Neural-network predictions (not calculations)

AuIn₂(111) contact to 1L PtS₂ by ML-r²SCAN+rVV10 -> unrelaxed work of separation 0.61 J/m²
amorphous tantalum barium lanthanum germanium oxide (Ta₀.₄₁Ba₀.₃La₀.₁₉Ge₀.₁O₁.₈₁) by ML-r²SCAN+rVV10 (remark: a learned potential made the glass) -> Young's modulus 63 GPa
InGaP₂(001) [P4̄m2] [zincblende (100)]/CaWO₄(001) [I4₁/a] junction by ML-r²SCAN+rVV10 (remark: this method failed a lab check) -> work of separation 0.62 J/m²
Ru2VGe (space group I4/mmm) by ML-DFT (r2SCAN) -> shear modulus 113 GPa
Ga5 Zn6 (space group C2/m, #12), neutral V_Zn, Zn-rich growth conditions by ML-DFT (r2SCAN) -> defect formation energy -0.02 eV
crystalline Ta₃V/a-Al₂O₃ by ML-DFT (r2SCAN) (remark: a learned potential made the glass) -> unrelaxed work of separation 3.38 J/m²
Ba3 Ge8 Ni16 Sb1 (space group Immm, #71) by ML-DFT (r2SCAN) -> bulk modulus 92 GPa
ZrSi2N4 (space group Cmce), (100) surface by ML-DFT (r2SCAN) -> surface energy 1.73 J/m2
Ca10 O24 S1 V6 (space group P3̄, #147) by ML-DFT (r2SCAN) (remark: without LO-TO splitting) -> top optical phonon 945 cm-1
As1 Ba1 Mg1 Sb1 Sr1 (space group Cmc2₁, #36) by ML-r²SCAN+rVV10 -> shear modulus 24.0 GPa
As1 Ga4 P3 (space group P4̄3m, #215), Pᵢ, in the growth environment that most promotes this defect by ML-r²SCAN+rVV10 with HSE06 band edges (remark: further charges may be stable) -> formation energy with Fermi level in mid gap 3.66 eV
GaAs0.0625Sb0.9375/InP on GaAs0.375Sb0.625(001) by ML-HSE06 with spin–orbit coupling (remark: this method failed a lab check) -> hole barrier from the first layer into the second 1.11 eV